Surrogate-model predictions

ML-r2SCAN+rVV10 gives Au(001) on a NbSi2(0001) substrate (remark: this method has passed no lab check, and failed one on pairs that react) an ideal work of separation (W_sep) of 2.85 J m-2.
ML-r2SCAN+rVV10 gives Pm-3m Ca3SnO(100) on P4/nmm AcOBr(001) a separation work of 0.24 J m-2.
ML-r2SCAN+rVV10 predicts that wurtz-stannite Cu2ZnSiS4(010) covered by zircon-type CaCrO4(100) has a separation work of 0.7 J m-2.
ML-r2SCAN+rVV10 predicts that hexagonal CaIn2P2(10-10) covered by fcc Ac(110) (remark: this method failed a lab check: work of separation) has a separation work of 1.47 J m-2.
ML-r2SCAN+rVV10 gives cubic SiGe(110) covered by orthorhombic NiGe(001) (remark: this method failed a lab check: work of separation) a separation work of 2.13 J m-2.
ML-r2SCAN+rVV10 gives orthorhombic Ca2SiO4(110) covered by hexagonal GaN(10-10) a separation work of 1 J m-2.
ML-r2SCAN+rVV10 predicts that P-62m Pd2Si(10-10) on Pm-3n Nb3Pt(110) has a separation work of 4.13 J m-2.
ML-r2SCAN+rVV10 gives CsCl-type TmTl(111) covered by hexagonal YCu5(0001) a separation work of 2.64 J m-2.
ML-r2SCAN+rVV10 predicts that Fm-3m ZrN(100) on Cmcm SrSn(111) has a separation work of 1.04 J m-2.
ML-r2SCAN+rVV10 predicts that Im-3m Nb(100) on P63/mmc MoTe2(0001) (remark: this method failed a lab check: work of separation) has a separation work of 1.49 J m-2.
ML-r2SCAN+rVV10 predicts that Fm-3m Cu(100) on P-6m2 WC(11-20) has a separation work of 3.59 J m-2.
ML-r2SCAN+rVV10 predicts that fcc Co(100) covered by L12 NbIr3(111) has a separation work of 4.62 J m-2.
ML-r2SCAN+rVV10 gives trigonal MgBr2(0001) covered by orthorhombic AlTaO4(001) a separation work of 0.22 J m-2.
ML-r2SCAN+rVV10 predicts that trigonal GeO2(10-10) covered by cubic YZn(111) (remark: this method failed a lab check: work of separation) has a separation work of 3.65 J m-2.
ML-r2SCAN+rVV10 gives β-ZrMo2O8(20-1) covered by trigonal CaI2(0001) a separation work of 0.25 J m-2.
ML-r2SCAN+rVV10 gives hexagonal BaAg5(0001) covered by cubic PdCu3(110) a separation work of 2.5 J m-2.